Within ML-r²SCAN, the amorphous Al2O3–Lu3Be interface (remark: a learned potential made the glass; this method failed a lab check) is found to have an effective work function of 3.4 eV.

Within ML-r²SCAN, the amorphous Al2O3–crystalline Mo3Mg interface, interfacial oxygen 4.5 nm⁻² (remark: a learned potential made the glass; this method failed a lab check) is found to have an effective work function of 4.1 eV.

Within ML-r²SCAN, Fe3W on amorphous HfO2 (remark: a learned potential made the glass; this method failed a lab check) is found to have an effective work function of 4.1 eV.

the amorphous HfO2–Zn3Cu interface was studied in ML-r²SCAN (remark: a learned potential made the glass; this method failed a lab check), where its effective work function equals 3.8 eV.

the amorphous Al2O3–CoY interface was studied in ML-r²SCAN (remark: a learned potential made the glass; this method failed a lab check), where its effective work function equals 3.3 eV.

the amorphous HfO2–TiSi interface was studied in ML-r²SCAN (remark: a learned potential made the glass; this method failed a lab check), where its effective work function equals 3.7 eV.

Within ML-r²SCAN, crystalline TiPdC2 on amorphous HfO2 with 7 O/nm² between them (remark: a learned potential made the glass; this method failed a lab check) is found to have an effective work function of 4.5 eV.

crystalline MoNbN2 on amorphous ZrO2 with 4.5 O/nm² between them was studied in ML-r²SCAN (remark: a learned potential made the glass; this method failed a lab check), where its effective work function equals 4.8 eV.

Within ML-r²SCAN, the amorphous SiO2–AlCo interface (remark: a learned potential made the glass; this method failed a lab check) is found to have an effective work function of 4.0 eV.

Within ML-r²SCAN, the amorphous HfO2–crystalline AuRu interface, interfacial oxygen 2 nm⁻² (remark: a learned potential made the glass; this method failed a lab check) is found to have an effective work function of 5.3 eV.

Within ML-r²SCAN, the amorphous Al2O3–OsLu interface (remark: a learned potential made the glass; this method failed a lab check) is found to have an effective work function of 3.4 eV.

Re3Bi on amorphous HfO2 was studied in ML-r²SCAN (remark: a learned potential made the glass; this method failed a lab check), where its effective work function equals 4.4 eV.